Machine-learning estimates, not calculations

Formula & Functional & Remark & Work of separation [J/m²] \\
\hline
Im-3m Nb(110) on P21/c Ca3WO6(001) & ML-predicted r2SCAN+rVV10 & this method failed a lab check: work of separation & 2 \\
BaZnO2 (10-12)/SnF3 (100) junction & ML-predicted r2SCAN+rVV10 & - & 1.53 \\
SrSn (111)/Ti2AlN (0001) junction & ML-predicted r2SCAN+rVV10 & - & 2.45 \\
Bi2O2Se (101)/NaInS2 (10-11) junction & ML-predicted r2SCAN+rVV10 & - & 0.64 \\
Cs2PbCl6 (100)/La2Sn2O7 (100) junction & ML-predicted r2SCAN+rVV10 & - & 0.61 \\
TiB (001)/Nb2Se (001) junction & ML-predicted r2SCAN+rVV10 & - & 2.38 \\
Ir2P (110)/Mg (10-10) junction & ML-predicted r2SCAN+rVV10 & - & 2.94 \\
I4/mcm Nb5Si3(100) on Pa-3 MgTe2(100) & ML-predicted r2SCAN+rVV10 & this method failed a lab check: work of separation & 2.03 \\
CoSi2 (111)/TiTe2 (0001) junction & ML-predicted r2SCAN+rVV10 & - & 0.74 \\
Sb (0001)/Ti (0001) junction & ML-predicted r2SCAN+rVV10 & - & 1.86 \\
I4/mmm Y2BiO2(101) on Fm-3m Yb(110) & ML-predicted r2SCAN+rVV10 & - & 1.81 \\
VN (100)/SrS (100) junction & ML-predicted r2SCAN+rVV10 & this method failed a lab check: work of separation & 0.67 \\